Estimated by a model fitted to DFT

Compound, Functional, Remark, Result
β′-NbRu(101)/bcc Li(100) interface, surrogate r2SCAN+rVV10, -, interface separation energy 2.1 J/m^2
trigonal Ti2O(0001)/cubic Rb2S(111) interface, surrogate r2SCAN+rVV10, this method failed a lab check: work of separation, interface separation energy 0.39 J/m^2
tetragonal BaNb4O6(001)/cubic TiCoSb(100) interface, surrogate r2SCAN+rVV10, this method failed a lab check: work of separation, interface separation energy 1.71 J/m^2
hexagonal Ti2GaC(0001)/hexagonal Tm(10-10) interface, surrogate r2SCAN+rVV10, -, interface separation energy 3.21 J/m^2
orthorhombic Ta3N5(001)/trigonal AgScSe2(0001) interface, surrogate r2SCAN+rVV10, -, interface separation energy 1.4 J/m^2
hexagonal Tc(0001)/monoclinic Hf2Te(001) interface, surrogate r2SCAN+rVV10, -, interface separation energy 2.5 J/m^2
Ni(001)/PbF2(111) (fluorite structure) stack, surrogate r2SCAN+rVV10, this method failed a lab check: a work of adhesion's change between two substrates, work of interfacial separation per unit area 0.97 J/m^2
SnSe(100) (Pnma)/cubic Ag2O(110) interface, surrogate r2SCAN+rVV10, -, interface separation energy 1.22 J/m^2
AgMg(110)/CaTiO3(100) (orthorhombic perovskite structure) stack, surrogate r2SCAN+rVV10, this method failed a lab check: a work of adhesion's change between two substrates, work of interfacial separation per unit area 1.05 J/m^2
rutile IrO2(101)/trigonal SrMg2N2(10-11) interface, surrogate r2SCAN+rVV10, this method failed a lab check: work of separation, interface separation energy 2.5 J/m^2
hcp Lu(0001)/tetragonal Ti5Si4(100) interface, surrogate r2SCAN+rVV10, -, interface separation energy 3.32 J/m^2
R-3m Bi2Se3(0001) on I4/mcm TlInTe2(100), surrogate r2SCAN+rVV10, -, interface separation energy 0.24 J/m^2
AlB2-type ThNi2(0001)/tetragonal FePt(101) interface, surrogate r2SCAN+rVV10, -, interface separation energy 3.7 J/m^2
hexagonal Mg(10-11)/hexagonal BeO(10-10) interface, surrogate r2SCAN+rVV10, this method failed a lab check: work of separation, interface separation energy 0.57 J/m^2
L21 Co2FeAl(111)/xenotime TbPO4(100) interface, surrogate r2SCAN+rVV10, this method failed a lab check: work of separation, interface separation energy 1.21 J/m^2
tetragonal CoPt(001)/cubic IrP3(100) interface, surrogate r2SCAN+rVV10, this method failed a lab check: work of separation, interface separation energy 4.2 J/m^2
tetragonal BaWO4(101)/rhombohedral KSmS2(0001) interface, surrogate r2SCAN+rVV10, -, interface separation energy 0.69 J/m^2
Cc Cu2SiS3(010) on R-3m Sb2Te3(0001), surrogate r2SCAN+rVV10, -, interface separation energy 0.28 J/m^2
R-3m Sr2NBr(0001) on Pm-3m CsCl(110), surrogate r2SCAN+rVV10, -, interface separation energy 0.18 J/m^2
orthorhombic LaRh(010)/cation-ordered rock-salt Li3NbO4(110) interface, surrogate r2SCAN+rVV10, this method failed a lab check: work of separation, interface separation energy 0.96 J/m^2
MAX-phase Zr2InN(0001)/trigonal SrMg2Sb2(0001) interface, surrogate r2SCAN+rVV10, this method failed a lab check: work of separation, interface separation energy 1.68 J/m^2
hexagonal Nb5N6(10-10)/Ruddlesden-Popper Ba2ZrS4(001) interface, surrogate r2SCAN+rVV10, this method failed a lab check: work of separation, interface separation energy 1.91 J/m^2
tetragonal TiAl3(112)/cubic CsBr(110) interface, surrogate r2SCAN+rVV10, this method failed a lab check: work of separation, interface separation energy 0.38 J/m^2
Fm-3m Al(100) on P213 RhSi(100), surrogate r2SCAN+rVV10, -, interface separation energy 2.51 J/m^2